ML estimates for real and hypothetical materials (not calculations):

In0.5Al0.375Ga0.125As0.125P0.875/Al0.8125Ga0.1875As0.1875P0.8125 heterojunction (substrate: InP(001)); ML-HSE06 with spin–orbit coupling (remark: this method failed a lab check); CBO (Al0.8125Ga0.1875As0.1875P0.8125 − In0.5Al0.375Ga0.125As0.125P0.875): -0.34 eV
orthorhombic Si2CN4 (100) with a B2 TbZn (110) overlayer; ML-r2SCAN+rVV10 (remark: this method failed a lab check); work of separation W_sep: 2.00 J m⁻²
Ge11N16Zr (Pm), (10-1) surface; ML-r2SCAN meta-GGA; surface energy per unit area: 1.70 J m⁻²
monoclinic MoTe2 (001) with a chalcopyrite CaGeN2 (100) overlayer; ML-r2SCAN+rVV10 (remark: this method failed a lab check); work of separation W_sep: 0.57 J m⁻²
BAlP2 (P-4m2), temperature: 300; ML-r2SCAN+rVV10; isotopically pure average lattice thermal conductivity at 300 K (r2SCAN, BTE): 139 W m-1 K-1
YPt2 on AlGaSb2(110); ML-r2SCAN with HSE06 band edges (remark: this method failed a lab check); barrier height Φ_Bn: 0.41 eV
Hf3N6Ti2 (R-3m); ML-r2SCAN meta-GGA; rigidity modulus: 116 GPa
In0.625Ga0.375P0.75Sb0.25/InAlAs (31.25% In) heterojunction (substrate: InAs0.1875P0.8125(001)); ML-HSE06 with spin–orbit coupling (remark: this method failed a lab check); CBO (In0.3125Al0.6875As − In0.625Ga0.375P0.75Sb0.25): 0.42 eV
BaF6Ge (R-3m), oxygen incorporated on the fluorine sublattice (O(F)); ML-HSE06 hybrid DFT (remark: further charges may be stable); acceptor level (−/0) above E_v: 4.26 eV
Sr0.5Pb0.5SnO3/CaZrO3 heterojunction (substrate: KNbO3(001)); an ML model of a dielectric-dependent hybrid with spin–orbit coupling (remark: this method failed a lab check); CBO (CaZrO3 − Sr0.5Pb0.5SnO3): 1.84 eV
ScSe6TaW2 (P-62m); ML-HSE06 hybrid DFT; predicted electronic band gap: 0.92 eV
trigonal IrGe4 (0001)/cubic TlBr (110) stack; ML-r2SCAN+rVV10 with HSE06 band edges (remark: this method failed a lab check); barrier height Φ_Bn: 0.20 eV
BaO8P2Th (C2/m), (100) surface, from the bulk band edges; ML-HSE06 hybrid DFT; ionization energy: 9.25 eV
SbSiTa (P4/nmm); ML-r2SCAN+rVV10; plasma energy: 2.68 eV
monolayer BiOI/Cd (10-10) interface; ML-r2SCAN+rVV10 with HSE06 band edges (remark: this method failed a lab check); barrier height Φ_Bn: -0.42 eV
Tl3BS3 (P21/m), neutral B vacancy, B-rich; ML-r2SCAN+rVV10; formation energy: 2.22 eV
amorphous As77La23 oxide; an ML model of a learned potential; mass density: 4.26 g/cm^3
BeP4Zn (P1); ML-HSE06 hybrid DFT; high-frequency relative permittivity: 8.6
Cr in Co at 600 K; ML-r2SCAN meta-GGA; grain boundary segregation free energy: -0.20 eV
amorphous Si55Al45 oxynitride with 6% N; ML-r2SCAN meta-GGA (remark: a learned potential made the glass); dielectric constant κ (static): 5.79
monolayer Bi2Te3/NbSe2 interface; ML-r2SCAN+rVV10 with HSE06 band edges (remark: this method failed a lab check); barrier height Φ_Bn: 0.37 eV
crystalline Hf3Al on amorphous HfO2 with 2 O/nm² between them; ML-r2SCAN meta-GGA (remark: a learned potential made the glass; this method failed a lab check); effective work function (EWF): 3.58 eV
Sr2TaWO6 (I4/m), (110) surface; ML-r2SCAN meta-GGA; surface energy per unit area: 1.39 J m⁻²
amorphous ZrO2 with a SiRh overlayer; ML-r2SCAN meta-GGA (remark: a learned potential made the glass); unrelaxed interfacial separation energy per unit area: 1.65 J m⁻²